Machine-learning estimates, not calculations

wurtzite AlN (space group P63mc), Sn on Al's site next to Te on N's site | ML-predicted HSE06 | binding energy (positive if they attract) (Sn_Al(+1) + Te_N(+2) → Sn_Al–Te_N(+3)) -1.08 eV
ordered Hf0.5Zr0.5O2 (space group Pc), nitrogen-nitrogen pair (N_i–N_O), chemically ordered alloy | estimated HSE06 | binding energy (positive if they attract) (between neutral defects) 1.78 eV
C (space group Fd-3m), In on C's site next to Si on C's site | ML-estimated HSE06 | binding energy (positive if they attract) (In_C(-1) + Si_C(0) → In_C–Si_C(-1)) -2.66 eV
wurtzite GaN, interstitial molybdenum diffusion, 4+ charge state | ML-estimated r²SCAN | migration barrier 1.72 eV
wurtzite ZnO (space group P63mc), N on O's site next to S on O's site | ML-HSE06 (remark: shallow levels aren't counted) | transition level above valence band (+3/+1) 0.54 eV
diamond cubic Si (space group Fd-3m), magnesium-boron pair (Mg_Si–B_Si) | ML-HSE06 | binding energy (positive if they attract) (B_Si(-1) + Mg_Si(0) → B_Si–Mg_Si(-1)) 0.51 eV
α-quartz GeO2, carbon-beryllium pair (C_O–Be_Ge) | ML-estimated HSE06 | binding energy (positive if they attract) (Be_Ge(0) + C_O(+3) → Be_Ge–C_O(+3)) 6.16 eV
rhombohedral LaAlO3, interstitial hydrogen diffusion, 1+ charge state | ML-predicted HSE06 | migration barrier 0.54 eV
α-Al2O3 (space group R-3c), La on Al's site next to Na on Al's site | estimated HSE06 (remark: shallow levels aren't counted) | transition level above valence band (0/-1) 1.52 eV
monoclinic ZrO2 (space group P2_1/c), chromium-barium pair (Cr_i–Ba_Zr) | estimated HSE06 | binding energy (positive if they attract) (Fermi level at the conduction band's bottom) 0.01 eV
zinc-blende ZnSe, diffusion of the La_Zn-V_Zn complex, 1- charge state | ML-r²SCAN | migration barrier 1.83 eV
4H-SiC, carbon-potassium pair (C_i–K_Si) | ML-HSE06 | binding energy (positive if they attract) (K_Si(-2) + C_i(0) → K_Si–C_i(-2)) 2.29 eV